Estimates, from a fitted model

# ML-estimated band gap energy [eV]; ML-estimated thermal conductivity [W/(m K)]; ML-estimated melting point [K]; ML-estimated formation enthalpy [eV/atom]
MgSc2Se3.25S0.75 = 2.3 2.95 1722 -1.83
K2BaSi2O6 = 6.1 1.28 1428 -3.00
RbEr2AsS6.3Te0.7 = 2.1 0.73 1134 -1.33
Sm2Ga2Ag2Pb2S9 = 1.8 0.65 1283 -1.09
Cu2NCl = 2.0 2.27 762 0.01
Lu0.76Ho0.24VO4 = 3.7 6.4 2007 -3.14
Ni(CS)2 = 1.5 7.4 906 0.06
La2TiFeS6 = 0.23 0.96 1605 -1.80
RuSbO4 = 1.3 15.0 1631 -1.36
Sr0.86Ge0.14O = 4.1 1.90 1972 -2.87
VCdS3 = 1.0 1.08 1282 -0.82
BaAl1.9Ga0.1O4 = 6.4 2.80 2018 -3.41
Sr5Ta3.32Nb0.68O15 = 4.2 1.51 2019 -3.30
Eu0.94Sr0.06Zn2Sb2 = 0.45 2.09 1207 -0.60
P1.96Y0.04Pd3S8 (P-3m1) = 2.2 2.98 899 -0.40
Ba3Y2(PS4)4 = 3.4 1.02 1267 -1.39
Cd0.56Hg0.44Se = 0.74 1.25 1207 -0.49
Fe2Mo2.95Nb0.05O8 = 1.0 4.64 1558 -1.87
Hf0.9Sn0.1O2 = 5.6 4.51 2467 -3.67
Ge0.07Te0.2Pb0.93Se0.8 = 0.24 1.04 1194 -0.45
LaTi0.2Mn0.8O3 = 1.3 2.20 1996 -3.13
Zr0.6Ti0.4S3 = 1.5 3.41 1415 -1.47
SnTe0.9S0.1 = 0.27 1.49 976 -0.32
CaSe0.6Te0.4 = 3.7 4.70 2140 -2.15